ML estimates for known or invented materials (not first-principles results):

When the Ga₀.₈₇₅In₀.₁₂₅As–In₀.₄₃₇₅Al₀.₃₇₅Ga₀.₁₈₇₅P heterointerface, (110) orientation, at the in-plane lattice constant of Ge is calculated with ML-HSE06 + SOC (remark: this method failed a lab check), the barrier height for holes going from In₀.₁₂₅Ga₀.₈₇₅As to In₀.₄₃₇₅Al₀.₃₇₅Ga₀.₁₈₇₅P is 0.78 eV.
We ran ML-r²SCAN+rVV10 on CdZn₃CrON₄ (P1) and found that its incompressibility is 154 GPa.
When the point defect Ho_{Pt} in TiPtS₃ (Pnma) is calculated with ML-r²SCAN+rVV10 with HSE06 band edges (remark: further charges may be stable; 4f levels left out), the (+/0) charge transition level above the VBM is 0.82 eV.
We ran ML-r²SCAN on a (211) slab of Ti₄VGe₃ (I4/mcm) and found that its surface energy γ is 1.99 J/m².
We ran ML-r²SCAN with HSE06's shift on amorphous Ta₅₄Te₉Se₇S₃₀ (remark: a learned potential made the glass; this method failed a lab check) and found that its estimated Tauc gap energy ET is 2.41 eV.
We ran ML-r²SCAN with hybrid band edges on the 4H-SiC–a-SmO₁.₀₉N₀.₂₇ interface (remark: a learned potential made the glass; this method failed a lab check; 4f levels left out) and found that its ΔEc (Sm₁O₁.₀₉N₀.₂₇ relative to 4H-SiC) is -0.38 eV.
When Y₈CP₃S₄ (R3̄m) is calculated with ML-r²SCAN, the estimated electronic band gap is 0.00 eV.
When NGO (Pnma) is calculated with ML-r²SCAN, the electron effective mass m* is 0.44 m_0.